Surrogate-model predictions

Formula & Theory & Work of interfacial separation [J/m2] \\
\hline
β-Mn-type Mo3Al2C(110) on hexagonal NbSi2(10-10) & ML-predicted r²SCAN+rVV10 & 3.93 \\
tetragonal NbP(101) on tetragonal Ti2N(110) & ML-predicted r²SCAN+rVV10 & 4.79 \\